Compound, Theory, Remark, Static dielectric constant ε_0
amorphous aluminum hafnium gallium oxide (Al₀.₄₁Hf₀.₃₈Ga₀.₂₁O₁.₆₉), ML-r²SCAN, a learned potential made the glass, 13
amorphous aluminum silicon lithium strontium oxide (Al₀.₆₃Si₀.₁₅Li₀.₁₁Sr₀.₁₁O₁.₄₁), ML-r²SCAN, a learned potential made the glass, 8
amorphous hafnium aluminum niobium oxide (Hf₀.₃₇Al₀.₃₃Nb₀.₃O₁.₉₈₅), ML-r²SCAN, a learned potential made the glass, 17
"a-SiAlBON (27.9 at.% Si, 12.9 at.% Al, 2.1 at.% B, 14.3 at.% O and 42.8 at.% N)", ML-r²SCAN, a learned potential made the glass, 8
amorphous Sn55In36Si9 oxide, ML-r²SCAN, a learned potential made the glass, 14
amorphous Si61Al22B17 oxide, ML-r²SCAN, a learned potential made the glass, 4.3
a-Zr-Hf-Si-O (cation ratio Zr:Hf:Si = 57:33:10), ML-r²SCAN, a learned potential made the glass, 20
"a-Se-Si-Ge (15 at.% Si and 6 at.% Ge, balance Se)", ML-r²SCAN, a learned potential made the glass, 6.8
a-Y0.52Hf0.33Al0.15O1.66, ML-r²SCAN, a learned potential made the glass, 18
amorphous Sc67Pb33 oxide, ML-r²SCAN, a learned potential made the glass, 21
amorphous Hf82Si13Zr5 oxynitride with 25% N, ML-r²SCAN, a learned potential made the glass, 20
amorphous Si23Ge10Te67, ML-r²SCAN, a learned potential made the glass, 14
amorphous Si53Hf47 oxide, ML-r²SCAN, a learned potential made the glass, 9
amorphous Si65Na27Mg8 oxide, ML-r²SCAN, a learned potential made the glass, 5.5
amorphous hafnium tantalum zirconium bismuth oxide (Hf₀.₃₉Ta₀.₂₄Zr₀.₂₂Bi₀.₁₅O₂.₀₄₅), ML-r²SCAN, a learned potential made the glass, 21
amorphous Mg90B10 oxide, ML-r²SCAN, a learned potential made the glass, 9
amorphous Si48H52 at 2.001 g/cm³, ML-r²SCAN, a learned potential made the glass, 10
amorphous Hf7Se62S31, ML-r²SCAN, a learned potential made the glass, 8
a-Pb-Ti-O (cation ratio Pb:Ti = 86:14), ML-r²SCAN, a learned potential made the glass, 21
amorphous Ge57Si15Se28, ML-r²SCAN, a learned potential made the glass, 18
"a-C-H-Si-O (31 at.% H, 30 at.% Si and 4 at.% O, balance C, ρ = 1.943 g/cm³)", ML-r²SCAN, a learned potential made the glass, 6.0
amorphous hafnium lanthanum silicon oxide (Hf₀.₅La₀.₄₄Si₀.₀₆O₁.₇₈), ML-r²SCAN, a learned potential made the glass, 21
a-Te-Ti-Ge-O (cation ratio Te:Ti:Ge = 53:30:17), ML-r²SCAN, a learned potential made the glass, 20
amorphous Co11Ga54Te35, ML-r²SCAN, a learned potential made the glass, 19
amorphous Ti-doped ZrO₂ (18 cation % Ti), ML-r²SCAN, a learned potential made the glass, 25
amorphous H34O37B29 at 2.014 g/cm³, ML-r²SCAN, a learned potential made the glass, 5.2
amorphous Ti-doped SiO₂ (13 cation % Ti), ML-r²SCAN, a learned potential made the glass, 4.5
amorphous zinc lutetium oxide (Zn₀.₆₅Lu₀.₃₅O₁.₁₇₅), ML-r²SCAN, a learned potential made the glass, 14
"a-HfLaZnON (22 at.% Hf, 11.9 at.% La, 3.4 at.% Zn, 57.7 at.% O and 5 at.% N)", ML-r²SCAN, a learned potential made the glass, 22
amorphous silicon gallium zinc oxide (Si₀.₃₈Ga₀.₃₄Zn₀.₂₈O₁.₅₅), ML-r²SCAN, a learned potential made the glass, 8
"a-SiBaON (33.4 at.% Si, 2.9 at.% Ba, 51.6 at.% O and 12.1 at.% N)", ML-r²SCAN, a learned potential made the glass, 5.7
amorphous Ta70Lu30 at 2.627 g/cm³, ML-r²SCAN, a learned potential made the glass, 17